Machine-learning estimates, not calculations

formula & method & work of separation per unit area [J/m2] \\
\hline
film of orthorhombic TlF(001) on trigonal Mg$_3$Sb$_2$(0001) & ML-r2SCAN+rVV10 & 0.9 \\